Estimates, from a fitted model

For each compound: ML-estimated Debye temperature [K]; ML-estimated Young's modulus [GPa]; ML-estimated average volume per atom [Å³ per atom]; ML-estimated incompressibility [GPa]; ML-estimated shear modulus [GPa]
Rb2Ge2Se5 = 146, 20.9, 31.6, 14.5, 8.2
BaMg₃SiN₄ = 525, 168, 13.17, 112, 68
SrPd₂S₂ = 259, 81, 19.10, 82, 30.6
Ge0.99Cr0.01Te (R3m) = 212, 53, 27.3, 36.2, 20.4
Fe0.02Mn0.98B2 = 833, 352, 7.90, 172, 147
Gd₅Co₂ = 178, 47.4, 25.8, 43.0, 18.3
AgGa5S8 = 287, 61, 21.5, 48.5, 23.4
BaEu₂P₂ = 230, 66, 31.1, 42.5, 27.1
La3Ni2Ga2N3 = 288, 141, 16.58, 114, 54
Sn3BS3 = 210, 36.0, 22.7, 29.3, 14.5
RuNb₂O₇ = 484, 191, 11.93, 177, 71
Sb₉Rh₁₃ = 273, 160, 17.06, 159, 59
Cu₁.₀₆Mn₀.₃₉₂Cd₀.₅₈₈As₀.₉₆ = 214, 73, 16.96, 73, 27.3
K₂Mn₃Bi₃ = 163, 37.7, 29.8, 27.2, 15.4
CeZnSn = 262, 95, 25.4, 62, 38.4
SrIr₂Si₂ = 329, 211, 17.48, 110, 87